# Surrogate-model predictions for real and hypothetical materials

compound; symmetry; system; functional; remark; result
trigonal Au12Pd2Sn2V15Nb21; P3; -; ML-r2SCAN; -; daylight through a 10 nm film 17 %
monoclinic La2P2Se6; P21/c; vacant Se site, in the growth regime where the defect forms most readily; ML-r²SCAN+rVV10 with HSE06 band edges; further charges may be stable; formation energy with Fermi level at valence band top (charge +2) 0.1 eV
orthorhombic In2GeS4; Pnma; -; ML-HSE06; -; estimated band gap with spin-orbit coupling 1.2 eV
rhombohedral GaIn3O6; R-3; H interstitial, in the growth regime where the defect forms most readily; ML-r²SCAN with HSE06 band edges; further charges may be stable; formation energy with Fermi level at valence band top (charge +1) -1.8 eV
tetragonal Nb5Si3 (pentaniobium trisilicide); I4/mcm; (110) slab; ML-r2SCAN; -; tensile surface stress averaged over directions 2.9 N/m
Sr7Be14Ni2Pd2Au15; P4mm; -; ML-r2SCAN; -; Poisson ratio 0.34
orthorhombic AuK2P; Cmcm; Se substitutional on P; ML-r²SCAN+rVV10 with HSE06 band edges; further charges may be stable; transition level below conduction band (+1/0) 0.0 eV
triclinic NiTa2Ge; P-1; -; ML-r2SCAN; -; states at Fermi level 0.7 per eV per atom
K2NaSbS4; I-42m; -; ML-r2SCAN; -; r2SCAN gap without the coupling 2.7 eV
rhombohedral VCuGe8Pd6; R3m; -; ML-r2SCAN; -; mean field temperature 198 K
Al2GaFe2RhF12; P-4; at 300 K; ML-r²SCAN+U; -; heat capacity weighted anharmonic linewidth percent of frequency 3.6
tetragonal Ag3Mg3Sc4; P4/mmm; -; ML-r2SCAN; -; states at Fermi level 0.7 per eV per atom
trigonal Ni9Mg3GeN2; P-3m1; -; ML-r2SCAN; -; interband ε2 (5 eV) 6.9
monoclinic Tl2F3; C2/m; -; ML-r2SCAN; -; elastic constant (C44) 12 GPa
trigonal Ta4Sr2Ba3O15; P-3m1; -; ML-r2SCAN; -; estimated gap slope with log volume -1.1 eV
orthorhombic WSr3Te5; Pmmm; -; ML-r2SCAN; -; interband ε2 (0.75 eV) 2.5